Surrogate-model predictions

{"formula": "baddeleyite (ZrO2)", "case": "(V(Zr)–C(i)) defect complex", "xc": "estimated HSE06 hybrid DFT", "E_b for neutral pair from neutral constituents (> 0 is attractive) [eV]": 9.54}
{"formula": "polar orthorhombic HfO2", "sg": "#29", "case": "(Zr(Hf)–Mn(i)) defect complex", "xc": "ML-estimated HSE06 hybrid DFT", "remark": "shallow levels aren't counted", "trap level E_t − E_v (3+/2+) [eV]": 2.15}
{"formula": "SiC", "sg": "P63mc", "case": "O migration by the vacancy mechanism, 4H, on C's site, paired with a vacancy of C, charge -1", "xc": "surrogate r2SCAN meta-GGA", "migration barrier [eV]": 3.45}
{"formula": "θ-Al2O3", "sg": "#12", "case": "(Ga(Al)–In(Al)) defect complex", "xc": "ML-predicted HSE06 hybrid DFT", "E_b for (Ga(Al)–In(Al))^0 from Ga(Al)^0 + In(Al)^0 (> 0 is attractive) [eV]": 0.01}